In place of calculations or measurements, all entries below give a machine-learned model's estimate of what the named method would yield. Some random noise has been added.

Property: segregation energy (best interface site versus semiconductor bulk, negative values favour pile-up); system: substitutional Mg on the Ge site placed at the W-on-Ge (111) interface (remark: an idealized interface); surrogate r2SCAN meta-GGA value: -1.6 eV.
Going by surrogate HSE06 hybrid DFT, the pair binding energy (energy released on pairing) for neutral defects for the complex formed by interstitial nitrogen and interstitial niobium (N$_{i}$–Nb$_{i}$) in fluorite CaF$_2$ should be about 8.7 eV.
The surrogate r²SCAN+rVV10 value of the relaxed work of adhesion for Nb (110) bonded to NbO (110) (niobium monoxide type) with 0.38 ML of O in between (remark: this method has passed no lab check, and failed one on pairs that react) is about 3.0 J m-2.
The surrogate HSE06 hybrid DFT data give the complex binding energy (neutral defects, energy cost of separating the pair) for the complex formed by interstitial Ti and a Ti substitutional in Si as about 1.0 eV.
For reference, the surrogate r2SCAN meta-GGA work of adhesion (energy per area to part the interface into relaxed surfaces, leaving the impurity where the energy is lower) for the Sb (0001)/MgTiO₃ (10-14) (ilmenite type) boundary decorated with C at 1.20 monolayer coverage (remark: not checked against measurements) is about 0.4 J m-2.
Note that the surrogate r2SCAN meta-GGA interface segregation energy (referenced to the dopant inside the semiconductor, negative if the best interface site attracts it) for the Cr_i defect in the interfacial region of a-Hf₀.₅Zr₀.₅O₁.₄₅N₀.₃₆/Si (001) (remark: an idealized interface; a learned potential made the glass) is about -0.52 eV.
